Estimated by a model fitted to DFT

1. monoclinic ZrO2, complex of the Ta_Zr substitutional defect and P at a site normally held by O at nearest-neighbour separation: estimated HSE06 (remark: shallow levels aren't counted) ε(+8/+6) above the valence band maximum 1.24 eV